Machine-learning estimates, not calculations

Task: estimate the ML-estimated r2SCAN+rVV10 result for Fd-3m MgCu2(110) on P4/mbm Mo3B2(110).
Answer: work of interfacial separation 3.87 J/m2